{"compound": "CuPdSr", "space_group": "#74", "system": "neutral strontium vacancy defect, in the strontium-rich limit", "method": "ML-r2SCAN", "energy of formation [eV]": 1.3}